Estimates from a network trained on simulations for possibly hypothetical materials (not first-principles results).

Cu3SiS4(110) (Pmn2_1, orthorhombic)
functional: ML-r²SCAN+rVV10
work function: 5.77 eV

Sr2Ca8La7Ga7Cu7(100) (C2/c, monoclinic)
functional: ML-r2SCAN
work function: 2.77 eV

La2YMg2Ni4Pt2(201) (P2_13, cubic)
functional: ML-r2SCAN
work function: 3.30 eV

Sr4Ca3In3PW2N2(21-30) (P6_3mc, hexagonal)
functional: ML-r²SCAN+rVV10
work function: 2.66 eV

Rh2PtPb(101) (Pbam, orthorhombic)
functional: ML-r2SCAN
work function: 4.46 eV

Ag5Au4Ga2(11-22) (P-6c2, hexagonal)
functional: ML-r2SCAN
work function: 4.53 eV

MgMo2B6(10-11) (R-3m, rhombohedral)
functional: ML-r2SCAN
work function: 4.42 eV

V2RuW(10-12) (P6_3/mmc, hexagonal)
functional: ML-r2SCAN
work function: 4.18 eV

GdTi6Y4(01-18) (R-3m, rhombohedral)
functional: ML-r2SCAN
work function: 3.18 eV

Sc2InC MAX phase(10-11)
functional: ML-r2SCAN
work function: 3.42 eV

LaNiRh4Sn2(01-12) (R-3m, rhombohedral)
functional: ML-r2SCAN
work function: 3.87 eV

Ge5O3(20-1) (C2/m, monoclinic)
functional: ML-PBEsol
work function: 4.87 eV

MoBe2(10-10) (P6_3/mmc, hexagonal)
functional: ML-r²SCAN+rVV10
work function: 4.56 eV

Zn2ZrSn(211) (Fm-3m, cubic)
functional: ML-r2SCAN
work function: 4.14 eV

Cr3Ga (Pm-3n), (211) surface
functional: ML-r2SCAN
work function: 4.19 eV

Ba2RhSbN(113) (P4/mmm, tetragonal)
functional: ML-r2SCAN
work function: 2.63 eV